Estimated by a model fitted to DFT

Pm-3m LaZn(100) on P63/mmc WB2(0001) by ML-r²SCAN+rVV10 => ideal work of separation (W_sep) 3.62 J/m²
Rh(111)/C49-type TiSi₂(111) by ML-r²SCAN+rVV10 (remark: this method has passed no lab check, and failed one on pairs that react) => separation work 4.7 J/m²